# Estimates from a network trained on simulations for real and hypothetical materials

Calculations on Sr6Ba9Te5O30 (#2) with ML-DFT-r2SCAN yield a static dielectric constant of 19.

Calculations on KGeAsTe3 (#11) with ML-HSEsol yield a static dielectric constant of 40.